ML-DD-RSH-CAM predicts that B vacancy in LaWB4 (Pbam) (remark: further charges may be stable) has an E(0/+1) - E_VBM of 0.21 eV.